Machine-learning estimates, not calculations

crystal	theory	remark	result
hexagonal AgCoO2(0001)/rhombohedral CaSnF6(01-12) junction	estimated r²SCAN+rVV10	-	interface separation energy 0.5 J/m2
monoclinic Nb2Se(001)/monoclinic MgWO4(110) junction	estimated r²SCAN+rVV10	this method failed a lab check: work of separation	interface separation energy 0.78 J/m2
cubic LaCd(110)/tetragonal TaAs(103) junction	estimated r²SCAN+rVV10	-	interface separation energy 2.1 J/m2
cubic Pt(111)/tetragonal Ca3BN3(110) junction	estimated r²SCAN+rVV10	this method failed a lab check: work of separation	interface separation energy 2.02 J/m2
Nb(110) on MoB(110) (α-MoB structure)	estimated r²SCAN+rVV10	this method has passed no lab check, and failed one on pairs that react	work of interfacial separation per unit area 4.36 J/m2
Ga(010) coating on BN(0001) (layered boron nitride structure)	estimated r²SCAN+rVV10	this method failed its lab check	work of interfacial separation per unit area 0.29 J/m2
R-3m CdCN2(01-12) on P4/nmm BiOBr(001)	estimated r²SCAN+rVV10	-	interface separation energy 0.31 J/m2
hexagonal Pt2Si3(10-10)/orthorhombic ZrPtGe(100) junction	estimated r²SCAN+rVV10	-	interface separation energy 3.52 J/m2